Predictions of a model fitted to DFT for materials that may not exist (not first-principles results).

Ag2RbSbS3 (Im-3) was studied in ML-r²SCAN + spin-orbit coupling, where its conduction-band spin-splitting constant α equals 0.0000 eV Å.
Ra2AsCl (R-3m) was studied in ML-r²SCAN + spin-orbit coupling, where its conduction-band spin-splitting constant α equals 0.0000 eV Å.